Estimates, from a fitted model

ML-estimated static relative permittivity
NbF3.5Cl0.5 is 10.8
RbNdN2O7 is 6.6
GdFe2O4 is 21.0
Sr3CaNb2O9 is 32.8
Ba3MgO4 is 20.8
ordered LaMo0.5W1.5O6 is 20.5
PtSi6O13 is 4.83
CaSnAs2O8 is 9.2
Bi2MnI2O11 is 22.0
Sr2NdSbO6 is 17.1
ErCuO3 is 14.1
Ti0.96Nb0.04O2 is 66
SrEuTi2O6 is 164
Mg0.74Be0.26O is 9.6
OBr2 (P-3m1) is 6.1
HfMgTa2O8 is 22.0